NaF(001) (rock salt structure)–Li(110) interface / ML-r2SCAN+rVV10 with HSE06 band edges / Schottky barrier height for electrons: 1.6 eV